Approximate values: calculated results with some random noise added.

When Pt(111) on a sinoite-structured Si2N2O(010) substrate is treated with approximate r2SCAN+rVV10 with HSE06 band edges, the n-type barrier height is 5.0 eV.
[approximate r2SCAN+rVV10 with HSE06 band edges] The n-type barrier height for P6/mmm TaB2(0001) on P-3m1 Nd2O2Se(0001) (remark: this method failed a lab check: a barrier's change between two metals on one substrate; 4f levels left out) is 1.3 eV.
With exchange and correlation described by approximate r2SCAN with HSE06 band edges, the n-type barrier height for the NbRh/Ge(111) interface (remark: this method failed its lab check) is 0.47 eV.
Approximate r2SCAN+rVV10 with HSE06 band edges predicts the n-type barrier height for TiAl(101) on a Ga2O3(100) (β-gallia type) substrate to be 0.53 eV.
Approximate r2SCAN with HSE06 band edges n-type barrier height for the Ti5Si3/Si(001) interface (remark: this method failed its lab check): about 0.9 eV.
Modelling a Hf(10-10) (P63/mmc) contact to ScTaO4(010) (P2/c) (remark: this method failed a lab check: a barrier's change between two metals on one substrate) with approximate r2SCAN+rVV10 with HSE06 band edges, one finds that the n-type barrier height is about 0.64 eV.
Approximate r2SCAN with hybrid band edges predicts the conduction band offset (CBO, the insulator minus the semiconductor) for a-Tm0.9Ga0.1O1.5/GaN (remark: a learned potential made the glass; this method failed a lab check: barrier for electrons; 4f levels left out) to be 1.13 eV.
If approximate r2SCAN with HSE06 band edges is used for YGe on GaN(000-1) (remark: this method failed its lab check), the resulting n-type barrier height is 0.37 eV.
Here the n-type barrier height for the Pt2Ge/ZnO(0001) interface (remark: this method failed its lab check) is given by approximate r2SCAN with HSE06 band edges as about 0.68 eV.
Applied to Ni(001) on TiO2(001) (brookite structure), approximate r2SCAN+rVV10 with HSE06 band edges gives the n-type barrier height as about 0.64 eV.
For a Fe2B(101) (I4/mcm) contact to CaCd2P2(10-11) (P-3m1) (remark: this method failed a lab check: a barrier's change between two metals on one substrate), we find the approximate r2SCAN+rVV10 with HSE06 band edges n-type barrier height to be 0.44 eV.
The n-type barrier height for a CuTe(001) (Pmmn) contact to BaTiO3(100) (Amm2) (remark: this method failed a lab check: a barrier's change between two metals on one substrate), according to approximate r2SCAN+rVV10 with HSE06 band edges, is about 2.9 eV.
In the case of Au(001) on a rock salt-structured MgO(001) substrate, the n-type barrier height from approximate r2SCAN+rVV10 with HSE06 band edges is about 4.1 eV.
Result for ML PdSe2 contacted by PtTe2 (remark: this method failed a lab check: a barrier's change between two contacts, against spectra), approximate r2SCAN+rVV10 with HSE06 band edges level, n-type barrier height: 1.10 eV.
